Values estimated by a neural network for materials that may not exist (not first-principles results)

[ML-r2SCAN, quasi-harmonic to first order] tetragonal ordered Ta0.5Nb1.5Si3Au (space group P4/mmm, no. 123): direction-averaged linear expansion coefficient αL(300 K) computed with the r2SCAN functional = 9.1 ppm/K
[ML-r2SCAN+rVV10, quasi-harmonic to first order] tetragonal Ni2Sc12Te2S7 (space group I4/mmm, no. 139): direction-averaged linear expansion coefficient αL(300 K) computed with the r2SCAN functional = 12.0 ppm/K
[ML-DFT-r2SCAN] PtZnSn (space group F-43m): direction-averaged coefficient of linear thermal expansion (CLTE) at room temperature = 12.7 ppm/K
[ML-r2SCAN, quasi-harmonic to first order] orthorhombic Ga2Zn3Hf4Si3 (space group Pmm2, no. 25): direction-averaged linear expansion coefficient αL(300 K) computed with the r2SCAN functional = 10.6 ppm/K
[ML-r2SCAN+rVV10] trigonal Cd3Po2S (space group P3m1, no. 156): direction-averaged coefficient of linear thermal expansion (CLTE) at room temperature = 4.8 ppm/K
[ML-DFT-r2SCAN] Sc2GaN (space group P63/mmc): direction-averaged coefficient of linear thermal expansion (CLTE) at room temperature = 10.2 ppm/K
[ML-DFT-r2SCAN] tetragonal P4N5 (space group I4/m, no. 87): direction-averaged coefficient of linear thermal expansion (CLTE) at room temperature = 4.9 ppm/K
[ML-DFT-r2SCAN] tetragonal Co2CaGe2 (space group I4/mmm, no. 139): direction-averaged coefficient of linear thermal expansion (CLTE) at room temperature = 12.1 ppm/K
[ML-r2SCAN, quasi-harmonic to first order] cubic Os3Ta (space group Pm-3m, no. 221): direction-averaged linear expansion coefficient αL(300 K) computed with the r2SCAN functional = 6.1 ppm/K
[ML-r2SCAN, quasi-harmonic to first order] tetragonal HfSc7O4N4 (space group P4/mmm, no. 123): direction-averaged linear expansion coefficient αL(300 K) computed with the r2SCAN functional = 7.9 ppm/K
[ML-r2SCAN, quasi-harmonic to first order] MnO2 (space group Pnnm): direction-averaged linear expansion coefficient αL(300 K) computed with the r2SCAN functional = 5.2 ppm/K
[ML-r2SCAN+rVV10] triclinic ordered SiSe1.5S0.5 (space group P-1, no. 2): direction-averaged coefficient of linear thermal expansion (CLTE) at room temperature = 18.6 ppm/K
[ML-r2SCAN, quasi-harmonic to first order] Ti11FeB2P4 (space group P-62m): direction-averaged linear expansion coefficient αL(300 K) computed with the r2SCAN functional = 8.1 ppm/K
[ML-r2SCAN, quasi-harmonic to first order] trigonal BiAgTeO6 (space group P-31c, no. 163): direction-averaged linear expansion coefficient αL(300 K) computed with the r2SCAN functional = 10.7 ppm/K
[ML-r2SCAN, quasi-harmonic to first order] orthorhombic Fe2Si (space group Pnma, no. 62): direction-averaged linear expansion coefficient αL(300 K) computed with the r2SCAN functional = 11.2 ppm/K
[ML-r2SCAN, quasi-harmonic to first order] tetragonal MgGeN2 (space group I-42d, no. 122): direction-averaged linear expansion coefficient αL(300 K) computed with the r2SCAN functional = 3.9 ppm/K
[ML-r2SCAN+rVV10] LiInSeS (space group C2/m): direction-averaged coefficient of linear thermal expansion (CLTE) at room temperature = 12.6 ppm/K
[ML-r2SCAN, quasi-harmonic to first order] rhombohedral Fe5Y3Se7NO (space group R3m, no. 160): direction-averaged linear expansion coefficient αL(300 K) computed with the r2SCAN functional = 9.3 ppm/K
[ML-r2SCAN, quasi-harmonic to first order] monoclinic Ti3Sb3IrN2O18 (space group P2_1, no. 4): direction-averaged linear expansion coefficient αL(300 K) computed with the r2SCAN functional = 7.4 ppm/K
[ML-r2SCAN, quasi-harmonic to first order] monoclinic La3SbN2 (space group P2_1/m, no. 11): direction-averaged linear expansion coefficient αL(300 K) computed with the r2SCAN functional = 9.3 ppm/K
[ML-DFT-r2SCAN] cubic Ta3TiC4 (space group Pm-3m, no. 221): direction-averaged coefficient of linear thermal expansion (CLTE) at room temperature = 5.8 ppm/K
[ML-r2SCAN, quasi-harmonic to first order] trigonal Pt12Ir8Fe3Al6Mn (space group P31m, no. 157): direction-averaged linear expansion coefficient αL(300 K) computed with the r2SCAN functional = 8.1 ppm/K
[ML-r2SCAN, quasi-harmonic to first order] hexagonal La3PN4 (space group P6_3/mmc, no. 194): direction-averaged linear expansion coefficient αL(300 K) computed with the r2SCAN functional = 9.0 ppm/K
[ML-DFT-r2SCAN] monoclinic Nb2Ca2O7 (space group Cc, no. 9): direction-averaged coefficient of linear thermal expansion (CLTE) at room temperature = 10.0 ppm/K
[ML-r2SCAN, quasi-harmonic to first order] TiFe6Ni2 (space group Pnma): direction-averaged linear expansion coefficient αL(300 K) computed with the r2SCAN functional = 11.2 ppm/K
[ML-DFT-r2SCAN] tetragonal Be2RaN2 (space group I4/mcm, no. 140): direction-averaged coefficient of linear thermal expansion (CLTE) at room temperature = 10.2 ppm/K
[ML-DFT-r2SCAN] CaO2 (space group Pa-3): direction-averaged coefficient of linear thermal expansion (CLTE) at room temperature = 10.3 ppm/K
[ML-r2SCAN, quasi-harmonic to first order] BaGd2O4 (space group Pnma): direction-averaged linear expansion coefficient αL(300 K) computed with the r2SCAN functional = 10.3 ppm/K
[ML-DFT-r2SCAN] orthorhombic NiAs2 (space group Pnnm, no. 58): direction-averaged coefficient of linear thermal expansion (CLTE) at room temperature = 10.4 ppm/K
[ML-r2SCAN, quasi-harmonic to first order] La2TaVN5 (space group P21): direction-averaged linear expansion coefficient αL(300 K) computed with the r2SCAN functional = 7.2 ppm/K
[ML-r2SCAN, quasi-harmonic to first order] trigonal UIn2O6 (space group P321, no. 150): direction-averaged linear expansion coefficient αL(300 K) computed with the r2SCAN functional = 5.4 ppm/K
[ML-DFT-r2SCAN] AlSb: direction-averaged coefficient of linear thermal expansion (CLTE) at room temperature = 4.7 ppm/K